Rough figures, taken from calculations and perturbed at random

[approximate HSE] monoclinic hafnia (P2_1/c), vacancy–Ca complex (V(O)–Ca(Hf)): charge-state transition level (0/-) referenced to the VBM = 4.59 eV